Surrogate-model predictions for materials that may not exist (not simulated directly).

When YAu on a Si(111) substrate is calculated with ML-DFT-r2SCAN, the interfacial energy per unit area (γ$_{int}$) is 0.24 J/m2. When Sb on a CdZnTe$_2$(110) substrate is calculated with ML-DFT-r2SCAN, the interfacial energy per unit area (γ$_{int}$) is 0.54 J/m2. When LaPd$_3$ on a CdZnTe$_2$(110) substrate is calculated with ML-DFT-r2SCAN, the interfacial energy per unit area (γ$_{int}$) is -0.09 J/m2. We ran ML-DFT-r2SCAN on Nb$_3$Ir on a Ga$_2$AsP(110) substrate and found that its interfacial energy per unit area (γ$_{int}$) is 0.88 J/m2. We ran ML-DFT-r2SCAN on Sc on InGaAs2(110) and found that its interfacial energy per unit area (γ$_{int}$) is -3.19 J/m2. We ran ML-DFT-r2SCAN on ZrSi$_2$ on a ZnO(000-1) substrate and found that its interfacial energy per unit area (γ$_{int}$) is -2.94 J/m2. When NbPtSi on a GaP(110) substrate is calculated with ML-DFT-r2SCAN, the interfacial energy per unit area (γ$_{int}$) is 1.23 J/m2. We ran ML-DFT-r2SCAN on YSe on a 4H-SiC(000-1) substrate and found that its interfacial energy per unit area (γ$_{int}$) is 1.45 J/m2.